amorphous indium tin silicon oxide (Sn/(In+Sn+Si) = 0.13, Si/(In+Sn+Si) = 0.07) by ML-r²SCAN+rVV10 (remark: a learned potential made the glass) -> gravimetric density 6.57 g/cm3
CaZn2O3 (Cc) by ML-r²SCAN, without spin-orbit coupling, over all directions -> electron effective mass m* 0.33 m_0
Nb3Al2N (P4132), (110) surface by ML-BEEF-vdW, on RPBE's structures -> energy of adsorption E_ad of hydrogen at the BEEF-vdW level -0.95 eV
single-layer gallium(II) sulfide/molybdenum (110) by ML-r²SCAN+rVV10 with HSE06 band edges (remark: this method failed a lab check) -> electron injection barrier 0.82 eV
sodium chloride (100) (Fm-3m) on top of silica (001) (P41212) by ML-r²SCAN+rVV10 with HSE06 band edges -> valence band offset (NaCl relative to SiO2) 1.38 eV
Nb2Mo3 (I4/mmm), (001) surface by ML-r²SCAN -> specific surface energy 3.14 J m⁻²
a-TeMgON (30.8 at.% Te, 8.7 at.% Mg, 41.2 at.% O and 19.4 at.% N) by ML-r²SCAN (remark: a learned potential made the glass) -> predicted E_g including tail states 1.90 eV
NiC2O7 (R-3) by ML-r²SCAN+U -> modulus of rigidity 29.1 GPa
HfPd deposited on amorphous alumina, interfacial oxygen 2 nm⁻² by ML-r²SCAN (remark: a learned potential made the glass; this method failed a lab check) -> effective metal work function 3.85 eV
aluminum (111) (Fm-3m) deposited on Ho2O2Se (0001) (P-3m1) by ML-r²SCAN+rVV10 (remark: this method failed a lab check) -> ideal work of separation (W_sep) 0.91 J m⁻²
lead titanate (100) (P4mm) on top of Ca4Sb2O (001) (I4/mmm) by ML-r²SCAN+rVV10 with HSE06 band edges -> valence band offset (PbTiO3 relative to Ca4Sb2O) -2.74 eV
Na3AsO4·3H2O (R3) by ML-r²SCAN -> hole effective mass m_p* 27.0 m_0
NdV4Pb (F-43m), (100) surface by ML-r²SCAN -> electron work function 3.25 eV
BaRhIn3C (Pmma) by ML-r²SCAN -> Drude plasma energy ħΩ_p 3.43 eV
Ti2Sc3SnAl2 (P3m1) by ML-r²SCAN -> bulk modulus B_0 87 GPa
single-layer molybdenum ditelluride/tin (101) by ML-r²SCAN+rVV10 -> W_ad (unrelaxed) 0.40 J m⁻²
SrSnGe4Pd8 (Cmmm) by ML-r²SCAN, quasi-harmonic to first order -> average linear CTE at 300 K (r2SCAN) 14.5 ppm/°C
single-layer bismuth oxybromide/tin (100) by ML-r²SCAN+rVV10 with HSE06 band edges (remark: this method failed a lab check) -> electron injection barrier -0.33 eV
Y3Mg9V4 (P-31m), (10-11) surface by ML-r²SCAN -> specific surface energy 1.05 J m⁻²
amorphous B64Si30Zr6 oxide by ML-r²SCAN+rVV10 (remark: a learned potential made the glass) -> formation energy -2.74 eV per atom
Be3AlV2O8 (P21/m) by ML-r²SCAN+U+rVV10 -> predicted energy gap 0.73 eV
Ca4ZrZn2TeO11 (C2/c) by ML-r²SCAN -> hole effective mass m_p* 2.12 m_0
WMoTe3Se (P3m1) by ML-r²SCAN+rVV10 -> electron effective mass m* 0.55 m_0
crystalline niobium nitride deposited on amorphous hafnium silicate by ML-r²SCAN (remark: a learned potential made the glass; this method failed a lab check) -> effective metal work function 3.91 eV
magnesium silicon diphosphide (MgSiP2) (Pna21), carbon atom occupying a phosphorus lattice site by ML-r²SCAN with HSE06 band edges (remark: further charges may be stable) -> (0/-1) charge transition level above the VBM 0.35 eV
AuIn2O3F3 (P-1), (010) surface by ML-r²SCAN -> VBM depth below vacuum 7.76 eV
monolayer GeSe on Cd(10-10) by ML-r²SCAN+rVV10 -> W_ad (unrelaxed) 0.55 J m⁻²
La2MoO6 (Pmn21), vacant lanthanum site by ML-HSE06 (remark: further charges may be stable) -> (+1/0) charge transition level above the VBM 1.60 eV
Ca6MnCu2Mo3Pd6 (F-43m) by ML-r²SCAN -> predicted energy gap 0.00 eV
Sr3MgH4Br4 (P4mm) by ML-r²SCAN+rVV10 -> hole effective mass m_p* 1.52 m_0
interface of InxGa1−xAs (x = 0.8125) with InxGa1−xAs (x = 0.5), coherently strained to (110)-oriented Zn0.0625Cd0.9375Se by ML-HSE06+SOC (remark: this method failed a lab check) -> valence band offset (In0.8125Ga0.1875As relative to In0.5Ga0.5As) -0.07 eV
a-BCaSiON (29.5 at.% B, 10 at.% Ca, 8.1 at.% Si, 16.2 at.% O and 36.1 at.% N) by ML-r²SCAN+rVV10 (remark: a learned potential made the glass) -> gravimetric density 2.50 g/cm3